Surrogate-model predictions for possibly hypothetical materials.

With an ML model of a dielectric-dependent hybrid + spin-orbit coupling, we obtain for the Ba0.5Sr0.5TiO3/KTaO3 heterojunction, (001) orientation, at the in-plane lattice constant of SrTiO3 (remark: this method failed a lab check) a conduction band offset of KTaO3 with respect to Ba0.5Sr0.5TiO3 of 0.03 eV.